Surrogate-model predictions

Task: estimate the surrogate r2SCAN+rVV10 result for face-centered cubic Au (110)/cubic HfN (100).
Answer: interfacial work of separation 2.37 J m-2

Task: estimate the surrogate r2SCAN+rVV10 result for cubic CoSi$_{2}$ (111)/rhombohedral Bi (01$\bar{1}$2).
Answer: interfacial work of separation 1.46 J m-2

Task: estimate the surrogate r2SCAN+rVV10 result for γ-Ni (110)/B2 PrHg (100).
Answer: interfacial work of separation 3.72 J m-2

Task: estimate the surrogate r2SCAN+rVV10 result for Cu3Au-type VIr$_{3}$ (100)/tetragonal Cu$_{2}$CdSnS$_{4}$ (001) (remark: this method failed a lab check: work of separation).
Answer: interfacial work of separation 2.98 J m-2